Surrogate-model predictions

| compound | theory | remark | work of separation [J/m²] |
|---|---|---|---|
| Ni (111)/LiGa (111) stack | surrogate r²SCAN+rVV10 | - | 2.31 |
| CdF2 (111)/Na2HgO2 (001) stack | surrogate r²SCAN+rVV10 | - | 0.51 |
| Fm-3m K2S(110) on Fm-3m SnF3(110) | surrogate r²SCAN+rVV10 | - | 0.78 |
| HfSi2 (010)/cubic CdSe (110) stack | surrogate r²SCAN+rVV10 | this method failed a lab check: work of separation | 1.51 |
| Y (0001) on top of IrSi (011) (MnP type) | surrogate r²SCAN+rVV10 | this method has passed no lab check, and failed one on pairs that react | 3.89 |
| TaB2 (10-11)/NbRu (111) stack | surrogate r²SCAN+rVV10 | - | 4.07 |
| Sc3InN (110)/CoPt (101) stack | surrogate r²SCAN+rVV10 | - | 2.91 |
| Pt (001) on top of TaN (11−20) (ε-TaN structure) | surrogate r²SCAN+rVV10 | this method has passed no lab check, and failed one on pairs that react | 2.48 |